Surrogate-model predictions

film of Ti2N (111) on NiS (02-21) | estimated r2SCAN+rVV10 | interface separation energy 4.07 J/m²
film of Th (110) on Ti3AlC (110) | estimated r2SCAN+rVV10 | interface separation energy 3.12 J/m²
Pm-3m ScPt3(100) on P-4m2 AlInP2(100) [zincblende (110)] | estimated r2SCAN+rVV10 (remark: this method failed a lab check: work of separation) | interface separation energy 3.02 J/m²
P42/mnm MgSb2O6(100) on F-43m GaN(110) | estimated r2SCAN+rVV10 | interface separation energy 3.59 J/m²